Surrogate-model predictions for materials that may not exist:

Within ML-r2SCAN+rVV10, O₇Sc₂Zr₂ (I4̄) is found to have a mean electron mass of 1.73 m_e.